Task: estimate the ML-r²SCAN result for the interchange of one Rb atom and one V atom in Rb2CuVO4 (P-4, No. 81) (charge: 0).
Answer: E_f (close antisite pair) 5.0 eV

Task: estimate the ML-r²SCAN result for Zr2CoGa2 (C2/m, No. 12).
Answer: modulus of rigidity 64 GPa

Q: What does ML-r2SCAN+rVV10 give for non-crystalline Ge33Se61Sn6 (remark: a learned potential made the glass)?
A: The E-modulus is 21 GPa.

Q: What does an ML model of the study of adsorption in HSE06 (starting from r2SCAN's structures) give for a (01-114)-oriented surface of Ca2TaMoC4 (R-3m, No. 166)?
A: The ΔE_H* (HSE06) is -1.1 eV.

Task: estimate the ML-r2SCAN+rVV10 result for non-crystalline Si0.78C0.13H0.09 (2.239 g/cc) (remark: a learned potential made the glass).
Answer: formation energy per atom 0.3 eV per atom

Q: What does ML-r²SCAN give for a (1 1 1)-oriented surface of Zr5Ti3Nb3V5C6 (Cmmm, No. 65)?
A: The workfunction is 3.8 eV.

Task: estimate the ML-r²SCAN result for Ca3Y2Cu4Si3Ge2 (P-4m2, No. 115).
Answer: E_form -0.6 eV per atom

Q: What does ML-r²SCAN give for non-crystalline B21La16Te63 (remark: a learned potential made the glass)?
A: The density is 5.4 g/cm3.

Q: What does ML-r2SCAN with HSE06 band edges give for substitutional F on the S site in YCuTeS (P21/c, No. 14) (remark: further charges may be stable)?
A: The (1+/0) defect level above the top of the valence band is 1.1 eV.

Q: What does ML-r2SCANh give for double perovskite strontium magnesium molybdenum oxide (P21/c, No. 14) (remark: without LO-TO splitting)?
A: The highest optical phonon frequency at Γ is 836 cm⁻¹.

Q: What does ML-r2SCAN+rVV10 give for the (010) surface of Ca3CdSe4 (Pmn21)?
A: The ionization potential is 5.5 eV.

Q: What does ML-r2SCAN+rVV10 give for NaCl-type ytterbium(III) phosphide?
A: The bulk elastic modulus is 78 GPa.